* fcc Al(100) contact to hexagonal MnTe(0001): ML-r²SCAN+rVV10 with HSE06 band edges (remark: this method failed a lab check) barrier height ΦBn 0.73 eV
* cubic BaMoO3(100) contact to tetragonal Ba2CaWO6(112): ML-r²SCAN+rVV10 with HSE06 band edges (remark: this method failed a lab check) barrier height ΦBn 0.62 eV
* rutile RuO2(100) contact to cubic CdTe(110): ML-r²SCAN+rVV10 with HSE06 band edges (remark: this method failed a lab check) barrier height ΦBn 0.68 eV
* hexagonal TaB2(10-11) contact to cubic CsPbF3(100): ML-r²SCAN+rVV10 with HSE06 band edges (remark: this method failed a lab check) barrier height ΦBn 1.41 eV
* bcc Mo(100) contact to hexagonal KSnAs(10-10): ML-r²SCAN+rVV10 with HSE06 band edges (remark: this method failed a lab check) barrier height ΦBn 0.76 eV
* Fm-3m Ag(110) on P21/m Y2S3(10-1): ML-r²SCAN+rVV10 with HSE06 band edges (remark: this method failed a lab check) barrier height ΦBn 0.42 eV
* L12 VRh3(100) contact to orthorhombic OsP2(001): ML-r²SCAN+rVV10 with HSE06 band edges (remark: this method failed a lab check) barrier height ΦBn 0.71 eV
* tetragonal WSi2(001) contact to cubic Ag2O(110): ML-r²SCAN+rVV10 with HSE06 band edges (remark: this method failed a lab check) barrier height ΦBn 0.11 eV
* tetragonal W5Si3(100) contact to orthorhombic ZnSiN2(100): ML-r²SCAN+rVV10 with HSE06 band edges (remark: this method failed a lab check) barrier height ΦBn 2.24 eV
* marcasite-type NiSb2(110) contact to orthorhombic CsO(011): ML-r²SCAN+rVV10 with HSE06 band edges (remark: this method failed a lab check) barrier height ΦBn 2.46 eV
* C40 NbGe2(0001) contact to trigonal La2O3(0001): ML-r²SCAN+rVV10 with HSE06 band edges (remark: this method failed a lab check) barrier height ΦBn 1.93 eV
* TiSi2(010) [Fddd] contact to chalcopyrite AgAlTe2(101): ML-r²SCAN+rVV10 with HSE06 band edges (remark: this method failed a lab check) barrier height ΦBn 1.09 eV
* P4/mbm Nb3Si2(100) on F-43m BP(110): ML-r²SCAN+rVV10 with HSE06 band edges (remark: this method failed a lab check) barrier height ΦBn 1.25 eV
* Pnnm CrB4(101) on Fm-3m ZrO2(110): ML-r²SCAN+rVV10 with HSE06 band edges (remark: this method failed a lab check) barrier height ΦBn 1.14 eV
* hexagonal ZrB2(0001) contact to tetragonal ZnF2(110): ML-r²SCAN+rVV10 with HSE06 band edges (remark: this method failed a lab check) barrier height ΦBn 0.98 eV
* orthorhombic Ni3B(010) contact to wurtz-stannite Cu2HgSiS4(010): ML-r²SCAN+rVV10 with HSE06 band edges (remark: this method failed a lab check) barrier height ΦBn 0.68 eV
* cubic ScAl3(111) contact to rhombohedral MgB9N(0001): ML-r²SCAN+rVV10 with HSE06 band edges (remark: this method failed a lab check) barrier height ΦBn 0.84 eV
* orthorhombic CuTe(001) contact to tetragonal SnO(001), fit 2: ML-r²SCAN+rVV10 with HSE06 band edges (remark: this method failed a lab check) barrier height ΦBn 0.18 eV
* hexagonal WB2(0001) contact to hexagonal MgTe(10-10), fit 2: ML-r²SCAN+rVV10 with HSE06 band edges (remark: this method failed a lab check) barrier height ΦBn 1.40 eV
* fcc Pd(100) contact to cubic Ge(100): ML-r²SCAN+rVV10 with HSE06 band edges (remark: this method failed a lab check) barrier height ΦBn 0.65 eV
* P63/mmc Zn(0001) on Pna21 BeSiN2(010), fit 3: ML-r²SCAN+rVV10 with HSE06 band edges (remark: this method failed a lab check) barrier height ΦBn 3.21 eV
* monoclinic HfTe3(001) contact to SiO2(100) [I-42d]: ML-r²SCAN+rVV10 with HSE06 band edges (remark: this method failed a lab check) barrier height ΦBn 3.15 eV
* L10 MnPt(001) contact to orthorhombic Sr2Ta2O7(010): ML-r²SCAN+rVV10 with HSE06 band edges (remark: this method failed a lab check) barrier height ΦBn -0.02 eV
* cubic Ti2C(100) contact to trigonal Mg3Nb6O11(01-12): ML-r²SCAN+rVV10 with HSE06 band edges (remark: this method failed a lab check) barrier height ΦBn 0.45 eV
* P-6m2 MoC(11-20) on Fdd2 Ag2O3(010): ML-r²SCAN+rVV10 with HSE06 band edges (remark: this method failed a lab check) barrier height ΦBn 0.25 eV
* rhombohedral Bi(01-12) contact to orthorhombic Ba2ZnAs2(110), fit 2: ML-r²SCAN+rVV10 with HSE06 band edges (remark: this method failed a lab check) barrier height ΦBn 0.73 eV
* CsCl-type PrCd(110) contact to rhombohedral KNdS2(10-14): ML-r²SCAN+rVV10 with HSE06 band edges (remark: this method failed a lab check; 4f levels left out) barrier height ΦBn 0.27 eV
* cubic RhSi(100) contact to stannite Ag2ZnSnS4(001): ML-r²SCAN+rVV10 with HSE06 band edges (remark: this method failed a lab check) barrier height ΦBn 0.22 eV
* hexagonal Mg(0001) contact to CaFe2O4-type SrY2O4(101): ML-r²SCAN+rVV10 with HSE06 band edges (remark: this method failed a lab check) barrier height ΦBn 1.10 eV
* AuCu3-type TmIn3(100) contact to orthorhombic ThS2(001): ML-r²SCAN+rVV10 with HSE06 band edges (remark: this method failed a lab check; 4f levels left out) barrier height ΦBn -0.06 eV
* tetragonal TiAl(101) contact to tetragonal Si3Ge(110) [diamond structure (100)]: ML-r²SCAN+rVV10 with HSE06 band edges (remark: this method failed a lab check) barrier height ΦBn 0.36 eV
* cubic TbHg(110) contact to tetragonal AlInP2(100) [zincblende (110)]: ML-r²SCAN+rVV10 with HSE06 band edges (remark: this method failed a lab check; 4f levels left out) barrier height ΦBn 0.81 eV